Provenance: each value below was estimated by a machine-learned model emulating the named method, and none was calculated or measured. Some random noise has been added.

Going by ML-predicted DFT-HSE06, the complex binding energy (neutral pair from neutral constituents, > 0 is attractive) for the Pd$_{\mathrm{Ge}}$-B$_{\mathrm{Ge}}$ associate in zincblende SiGe (long-range-ordered alloy) should be 0.1 eV.
With the ML-predicted DFT-r2SCAN functional, the work of separation after relaxation for the Ag(001)/W2C(111) boundary decorated with C at an areal density of 3.1 nm^-2 (remark: not checked against measurements) works out to 1.67 J/m2.
For substitutional Te on the Si site at the Si(111) face beneath a layer of TaNi2 (remark: an idealized interface), the ML-predicted DFT-r2SCAN interfacial segregation energy is -1.8 eV.
Note that the ML-predicted DFT-HSE06 E$_{bind}$ (neutral pair from neutral constituents, isolated defects minus complex) for a substitutional Pt atom paired with a substitutional Pd atom in silicon-I is 0.4 eV.
In the case of the (O_i + Ta_Si) complex in 4H-SiC, the binding energy (neutral defects, energy released on pairing) from ML-predicted DFT-HSE06 is 2.89 eV.
Within ML-predicted DFT-HSE06, the E<sub>bind</sub> (energy cost of separating the pair) for neutral defects for the Pd<sub>Ge</sub>–La<sub>Si</sub> center in zinc-blende Si<sub>0.5</sub>Ge<sub>0.5</sub> (F-43m, compositionally ordered alloy) comes to about 1.48 eV.
ML-predicted DFT-r2SCAN predicts the relaxed work of adhesion for NiAl(110) on TiB(101) with 1.0e15 B atoms per square centimetre between them (remark: not checked against measurements) to be 3.0 J/m2.
Density functional theory with ML-predicted DFT-r2SCAN puts the relaxed work of separation for N-ended tungsten carbide-type TaN(10-12) covered first with Cl at an areal density of 10.7 nm^-2 and then with Bi(0001) (remark: not checked against measurements) at 0.6 J/m2.
With the ML-predicted DFT-HSE06 functional, the binding energy (drop in energy from two distant neutral defects to one neutral pair) for one F atom in place of a host Mo atom next to a single S adatom in 1L MoTe2 works out to 2.2 eV.
